compound; space group; case; functional; remark; result
bilayer TiTaS4; -; -; ML-r²SCAN+rVV10; this method failed a lab check; work of separation 0.339 J m⁻²
PtIn5; I4/mcm; -; ML-DFT-r2SCAN; -; rigidity modulus 27.3 GPa
Ta5B6/4H-SiC(000-1) Schottky contact; -; -; ML-r²SCAN with HSE06 band edges; this method failed a lab check; φBn 1.03 eV
AgCuZr2Se4; I-42m; at 300 K; ML-DFT-r2SCAN; -; monoisotopic lattice thermal conductivity 0.93 W/m·K
Zn2TiO4 (zinc orthotitanate); Cm; (001) facet; ML-DFT-r2SCAN; -; ionization potential 6.42 eV
Hf2Ta3SiC2; P-62m; -; ML-DFT-r2SCAN; -; ρ(300 K) 35.2 μΩ·cm
LiTlSnS2; C2/m; antisite sulfur on the thallium sublattice; ML-DD-RSH-CAM; further charges may be stable; (0/1+) level relative to the valence band maximum 0.31 eV
Mg2O(CN2); P6_3/mmc; -; ML-r²SCAN+rVV10; -; CBM effective mass 0.77 m_e
La30BeIn4CPb18; P31m; -; ML-DFT (LDA); -; rigidity modulus 27.1 GPa
SrMnSi; Pnma; -; ML-r²SCAN+rVV10; -; rigidity modulus 37.3 GPa
LiAlBr4 (lithium tetrabromoaluminate); Pnc2; (010) facet; ML-DFT-r2SCAN; -; ionization potential 7.61 eV
a-Sc0.8Hf0.2O1.6/4H-SiC heterojunction; -; -; ML-r²SCAN with hybrid band edges; "a learned potential made the glass; this method failed a lab check"; conduction band offset (Sc0.8Hf0.2O1.6 minus 4H-SiC) 0.62 eV